These calculated values have been blurred a little, so none is exact

With approximate HSE06, we obtain for Mo atom at an interstitial site in the +2 charge state in AlN (wurtzite, unpaired electrons: 2) a rate-limiting migration barrier (within the (0 0 1) plane) of 1.86 eV.